Machine-learning estimates, not calculations

Q: What does surrogate r2SCAN+rVV10 give for tetragonal Hf₃Te₂(001) with a tetragonal CoSn₂(110) overlayer?
A: The separation work is 0.43 J/m².

Task: estimate the surrogate r2SCAN+rVV10 result for Al(111) on TiO2-ended BaTiO3(001) (cubic perovskite structure) (remark: this method failed a lab check: a work of adhesion's change between two substrates).
Answer: ideal work of separation (W_sep) 1.49 J/m²